{"formula": "potassium cuprate(III)", "sg": "R-3m, no. 166", "xc": "ML-r2SCAN+U", "magnetisation μ0M [T]": 0.01}
{"formula": "AgBiSeS", "sg": "R3m", "xc": "ML-r2SCAN", "conduction-band effective mass parallel to the ab plane [m_e]": 0.17}
{"formula": "ZnSe/Sn0.09375Si0.90625, strained to GaP (001)", "xc": "ML-HSE06 + SOC", "predicted band gap Eg of ZnSe [eV]": 2.2}
{"formula": "CsKGeSe3", "sg": "C2/m, no. 12", "xc": "ML-r2SCAN+rVV10", "density [g/cm^3]": 3.9}
{"formula": "Li2MnGa2Ir", "sg": "Cm", "xc": "ML-r2SCAN", "energy of the lowest non-ferromagnetic order relative to the ferromagnetic state [meV per magnetic atom]": -65}
{"formula": "BaEr2Ge3O10", "sg": "C2, no. 5", "xc": "ML-r2SCAN", "average elastic wave velocity vm [km s⁻¹]": 3.0}
{"formula": "La8P4Te3", "sg": "C2/m", "xc": "ML-r2SCAN", "elastic stiffness C12 [GPa]": 29}
{"formula": "YTa2Sb4", "sg": "Cmcm, no. 63", "xc": "ML-r2SCAN", "longitudinal speed of sound [km s⁻¹]": 4.2}